Surrogate-model predictions

Sr₂Nb₂O₇(010) with a Co₃O₄(110) overlayer by ML-r²SCAN+rVV10 => work of separation (WoS) 1.24 J m⁻²
Ba₄Ta₂O₉(0001) with a PtS₂(0001) overlayer by ML-r²SCAN+rVV10 => work of separation (WoS) 0.32 J m⁻²
AgScSe₂(101̄2) with a Ta₂Si(101) overlayer by ML-r²SCAN+rVV10 (remark: this method failed a lab check: work of separation) => work of separation (WoS) 2.04 J m⁻²
NaBiO₃(0001) with an YB₆(111) overlayer by ML-r²SCAN+rVV10 (remark: this method failed a lab check: work of separation) => work of separation (WoS) 2.99 J m⁻²
Fm-3m Al(100) on P63/mmc AuSn(10-10) by ML-r²SCAN+rVV10 => work of separation (WoS) 1.37 J m⁻²
Rh(001) on Zr-ended CaZrO₃(010) (orthorhombic perovskite structure) by ML-r²SCAN+rVV10 (remark: this method failed a lab check: a work of adhesion's change between two substrates) => interfacial cleavage energy 1.79 J m⁻²
Co₂MnGa(100) with a Ti₂AlC(0001) overlayer by ML-r²SCAN+rVV10 => work of separation (WoS) 5 J m⁻²
NiAl(110) on SiO₂(111) (α-cristobalite structure) by ML-r²SCAN+rVV10 (remark: this method failed a lab check: a work of adhesion's change between two substrates) => interfacial cleavage energy 0.8 J m⁻²
Co₂FeSi(100) with a CuS₂(100) overlayer by ML-r²SCAN+rVV10 => work of separation (WoS) 2.5 J m⁻²
Tc(101̄0) with a MgAg(100) overlayer by ML-r²SCAN+rVV10 => work of separation (WoS) 2.86 J m⁻²
Rh(001) on W-ended WC(0001) (tungsten carbide structure) by ML-r²SCAN+rVV10 (remark: this method has passed no lab check, and failed one on pairs that react) => interfacial cleavage energy 6.04 J m⁻²
Ba(110) on SrHfO₃(001) (orthorhombic perovskite structure) by ML-r²SCAN+rVV10 (remark: this method failed a lab check: a work of adhesion's change between two substrates) => interfacial cleavage energy 0.9 J m⁻²
Sc₂C(101̄0) with a Pd₂Si(0001) overlayer by ML-r²SCAN+rVV10 => work of separation (WoS) 2.95 J m⁻²
TiSe(101̄0) with a bcc W(110) overlayer by ML-r²SCAN+rVV10 => work of separation (WoS) 2.79 J m⁻²
KDyS₂(101̄4) with an Ir₂P(110) overlayer by ML-r²SCAN+rVV10 (remark: this method failed a lab check: work of separation) => work of separation (WoS) 1.35 J m⁻²
Ta₂GaC(0001) with a NbAu₂(101̄1) overlayer by ML-r²SCAN+rVV10 => work of separation (WoS) 4.65 J m⁻²
Tl(0001) on NiSi₂(111) (fluorite structure) by ML-r²SCAN+rVV10 (remark: this method has passed no lab check, and failed one on pairs that react) => interfacial cleavage energy 1.23 J m⁻²
rhombohedral LaAlO₃(101̄4) with an YAlO₃(100) overlayer by ML-r²SCAN+rVV10 => work of separation (WoS) 3.99 J m⁻²
YNi₂(100) with a MoB(001) overlayer by ML-r²SCAN+rVV10 => work of separation (WoS) 4.06 J m⁻²
HfS₃(001) with a Ti₃Se₄(101̄0) overlayer by ML-r²SCAN+rVV10 (remark: this method failed a lab check: work of separation) => work of separation (WoS) 1.54 J m⁻²
Ba₃P₂O₈(0001) with a MoN(112̄0) overlayer by ML-r²SCAN+rVV10 (remark: this method failed a lab check: work of separation) => work of separation (WoS) 1.29 J m⁻²
NaI(100) with a Co₂FeAl(100) overlayer by ML-r²SCAN+rVV10 (remark: this method failed a lab check: work of separation) => work of separation (WoS) 0.79 J m⁻²
LaRhO₃(100) with a LaInO₃(100) overlayer by ML-r²SCAN+rVV10 => work of separation (WoS) 3.12 J m⁻²
PrHg(110) with a NiS(022̄1) overlayer by ML-r²SCAN+rVV10 => work of separation (WoS) 2.48 J m⁻²
cubic ZnS(110) with a PbSb₂O₆(112̄0) overlayer by ML-r²SCAN+rVV10 => work of separation (WoS) 1.13 J m⁻²
Er(0001) with a Mg(101̄1) overlayer by ML-r²SCAN+rVV10 => work of separation (WoS) 1.95 J m⁻²
Tm(0001) with a TiRe(110) overlayer by ML-r²SCAN+rVV10 => work of separation (WoS) 3.68 J m⁻²
TlErS₂(0001) with a CoB(001) overlayer by ML-r²SCAN+rVV10 (remark: this method failed a lab check: work of separation) => work of separation (WoS) 0.72 J m⁻²
YbSi₂(112̄1) with a LaBi(100) overlayer by ML-r²SCAN+rVV10 => work of separation (WoS) 1.08 J m⁻²
AgBr(100) with an YB₄(100) overlayer by ML-r²SCAN+rVV10 (remark: this method failed a lab check: work of separation) => work of separation (WoS) 1.67 J m⁻²
Fm-3m ScSb(100) on Pm-3n V3Si(100) by ML-r²SCAN+rVV10 => work of separation (WoS) 2.07 J m⁻²
TiAlN₂(001) [rock salt (100)] with a B₁₃C₂(0001) overlayer by ML-r²SCAN+rVV10 => work of separation (WoS) 2.68 J m⁻²